Machine-learning estimates, not calculations

Within surrogate r2SCAN+rVV10, the WC(10-10)/Th3N4(01-15) interface (remark: this method failed a lab check: work of separation) is found to have a work per unit area to separate the interface into two free surfaces of 2.1 J m⁻².
the SrHg(111)/MgAl2O4(111) interface was studied in surrogate r2SCAN+rVV10 (remark: this method failed a lab check: work of separation), where its work per unit area to separate the interface into two free surfaces equals 2.6 J m⁻².
the Ag2O(110)/K2PdCl4(001) interface was studied in surrogate r2SCAN+rVV10, where its work per unit area to separate the interface into two free surfaces equals 0.8 J m⁻².
the Nb3B2(111)/AgInSe2(110) interface was studied in surrogate r2SCAN+rVV10 (remark: this method failed a lab check: work of separation), where its work per unit area to separate the interface into two free surfaces equals 2.6 J m⁻².
Within surrogate r2SCAN+rVV10, the TaP(101)/Nb5Ge3(211) interface is found to have a work per unit area to separate the interface into two free surfaces of 3.3 J m⁻².
the In(110)/monoclinic HfO2(10-1) interface was studied in surrogate r2SCAN+rVV10 (remark: this method failed a lab check: work of separation), where its work per unit area to separate the interface into two free surfaces equals 0.7 J m⁻².
the CaAg(001)/MgI2(0001) interface was studied in surrogate r2SCAN+rVV10 (remark: this method failed a lab check: work of separation), where its work per unit area to separate the interface into two free surfaces equals 0.3 J m⁻².
the RuSb2(010)/YPO4(110) interface was studied in surrogate r2SCAN+rVV10, where its work per unit area to separate the interface into two free surfaces equals 0.4 J m⁻².
the ZnAl2S4(110)/Cs2PtCl6(110) interface was studied in surrogate r2SCAN+rVV10, where its work per unit area to separate the interface into two free surfaces equals 0.3 J m⁻².
Within surrogate r2SCAN+rVV10, the CoSn(10-10)/Pt3Ge(211) interface is found to have a work per unit area to separate the interface into two free surfaces of 3.2 J m⁻².
Rh(001) on MgAl2O4(001) (spinel structure) was studied in surrogate r2SCAN+rVV10 (remark: this method failed a lab check: a work of adhesion's change between two substrates), where its reversible work per unit area to separate the interface into two free surfaces equals 1.2 J m⁻².
P6/mmm NbB2(11-20) on Pmmn Cu3Al(001) was studied in surrogate r2SCAN+rVV10, where its work per unit area to separate the interface into two free surfaces equals 2.9 J m⁻².
Within surrogate r2SCAN+rVV10, Fddd InOF(101) on F-43m InAs(110) is found to have a work per unit area to separate the interface into two free surfaces of 0.9 J m⁻².
Within surrogate r2SCAN+rVV10, the Pd7Se2(001)/V3B2(201) interface is found to have a work per unit area to separate the interface into two free surfaces of 3.8 J m⁻².
Within surrogate r2SCAN+rVV10, the Cr2AlC(10-10)/HfB2(0001) interface is found to have a work per unit area to separate the interface into two free surfaces of 3.4 J m⁻².
the TaSi2(0001)/K2Te(111) interface was studied in surrogate r2SCAN+rVV10 (remark: this method failed a lab check: work of separation), where its work per unit area to separate the interface into two free surfaces equals 0.5 J m⁻².
the ScAl3N4(010) [wurtzite (11-20)]/ZnPdF6(01-12) interface was studied in surrogate r2SCAN+rVV10, where its work per unit area to separate the interface into two free surfaces equals 4 J m⁻².
Within surrogate r2SCAN+rVV10, the SnO2(110)/Ca4Bi2O(001) interface is found to have a work per unit area to separate the interface into two free surfaces of 1.3 J m⁻².
I4/mcm Fe2B(101) on Pm-3m SrTl(110) was studied in surrogate r2SCAN+rVV10, where its work per unit area to separate the interface into two free surfaces equals 1.9 J m⁻².
Within surrogate r2SCAN+rVV10, the Nb2GaC(10-10)/La4O4Se3(110) interface (remark: this method failed a lab check: work of separation) is found to have a work per unit area to separate the interface into two free surfaces of 1.5 J m⁻².
the NbIr(100)/NaMgF3(001) interface was studied in surrogate r2SCAN+rVV10 (remark: this method failed a lab check: work of separation), where its work per unit area to separate the interface into two free surfaces equals 1.1 J m⁻².
Within surrogate r2SCAN+rVV10, the TcP3(100)/ScNbO4(010) interface is found to have a work per unit area to separate the interface into two free surfaces of 0.7 J m⁻².
Within surrogate r2SCAN+rVV10, the VTc(110)/LaOS(201) interface (remark: this method failed a lab check: work of separation) is found to have a work per unit area to separate the interface into two free surfaces of 2.4 J m⁻².
P-3m1 Ta2C(01-11) on P63/mmc Er(10-10) was studied in surrogate r2SCAN+rVV10, where its work per unit area to separate the interface into two free surfaces equals 3.1 J m⁻².
Within surrogate r2SCAN+rVV10, the TbHg(110)/Lu2WO6(100) interface (remark: this method failed a lab check: work of separation) is found to have a work per unit area to separate the interface into two free surfaces of 2 J m⁻².
the ZnTe(111)A/PbS(111) interface was studied in surrogate r2SCAN+rVV10, where its work per unit area to separate the interface into two free surfaces equals 0.3 J m⁻².
the Mo3B2(100)/monoclinic BiVO4(11-1) interface was studied in surrogate r2SCAN+rVV10 (remark: this method failed a lab check: work of separation), where its work per unit area to separate the interface into two free surfaces equals 2.3 J m⁻².
a film of K(110) on diamond-structured C(111) was studied in surrogate r2SCAN+rVV10 (remark: this method failed its lab check), where its reversible work per unit area to separate the interface into two free surfaces equals 0.8 J m⁻².
the Ni2B(101)/Mo2N(100) interface was studied in surrogate r2SCAN+rVV10, where its work per unit area to separate the interface into two free surfaces equals 3.8 J m⁻².
the Pd(111)/MgGeN2(100) interface was studied in surrogate r2SCAN+rVV10 (remark: this method failed a lab check: work of separation), where its work per unit area to separate the interface into two free surfaces equals 2.4 J m⁻².
Within surrogate r2SCAN+rVV10, a film of Zn(0001) on Cu2O(111) (remark: this method failed a lab check: a work of adhesion's change between two substrates) is found to have a reversible work per unit area to separate the interface into two free surfaces of 1.3 J m⁻².
Within surrogate r2SCAN+rVV10, the LaRh(010)/ZnCr2O4(110) interface (remark: this method failed a lab check: work of separation) is found to have a work per unit area to separate the interface into two free surfaces of 2.1 J m⁻².